Approximate values from a learned model for real and hypothetical materials (not first-principles results):

formula; symmetry; system; functional; remark; result
Zn₆CrNi₄As₂Ir₃; I4̄m2; -; ML-r2SCAN; -; estimated band gap 0.00 eV
amorphous germanium-antimony-sulfur (4 at.% Ge, 23 at.% Sb and 73 at.% S); -; -; ML-r²SCAN with HSE06's shift; "a learned potential made the glass; this method failed a lab check"; estimated Tauc gap 1.86 eV
Mg₂GaSbO₆; R3; neutral missing O atom, O-rich growth conditions; ML-r2SCAN; -; defect formation energy 4.27 eV
ErRhSb; P6̄2m; (202̄1) surface plane; ML-RPBE; -; adsorption energy of CO by RPBE -1.48 eV
Mg₂ZrAlB₈; Pm; -; ML-r2SCAN; -; shear modulus 143 GPa
CrFe₂SiGeSe₇; P1; -; ML-G0W0 with spin-orbit coupling; -; estimated band gap 0.95 eV
Cu₂V₂O₇; C2/m; migration of the Cu vacancy, ion charge: 2, path: the easiest; ML-r²SCAN+U on a learned potential's paths; -; migration barrier 1.00 eV
amorphous Sb77Sc23 oxynitride with 29% N; -; -; ML-r2SCAN; a learned potential made the glass; estimated gap with tail states 2.13 eV